Formula; Method; Remark; Work of interfacial separation [J/m^2]
ScSi(111) (Cmcm) on CaF2(111) (Fm-3m); ML-r2SCAN+rVV10; this method failed a lab check; 0.7
In(101) (I4/mmm) on ZrB12(100) (Fm-3m); ML-r2SCAN+rVV10; this method failed a lab check; 1.8
Im-3m Li(110) on Pm-3m LaSn3(110); ML-r2SCAN+rVV10; this method failed a lab check; 1.6
CsPbCl3(100) (Pm-3m) on MoO3(100) (Pnma); ML-r2SCAN+rVV10; this method failed a lab check; 0.2
InI(111) (Cmcm) on ZrOS(110) (P213); ML-r2SCAN+rVV10; this method failed a lab check; 0.7
Nb2B3(010) (Cmcm) on W(100) (Im-3m), lattice match 2; ML-r2SCAN+rVV10; this method failed a lab check; 6.2
Ca3BN3(110) (P4/mmm) on Pb2OClF(010) (Cmme); ML-r2SCAN+rVV10; this method failed a lab check; 0.5
Co2MnSi(110) (Fm-3m) on Cu2HgSiSe4(010) (Pmn21); ML-r2SCAN+rVV10; this method failed a lab check; 1.5